Machine-learning estimates, not calculations

surrogate HSE06 run on 4H-SiC (space group P63mc), complex of an O_Si substitution and selenium at a silicon site finished: binding energy of the +1 complex = 1.29 eV
surrogate HSE06 run on monoclinic HfO2, nearest-neighbour pair of W on the Hf sublattice and the Mn interstitial finished: binding energy (attraction positive) for W_Hf(+1) + Mn_i(0) → W_Hf–Mn_i(+1) = 0.78 eV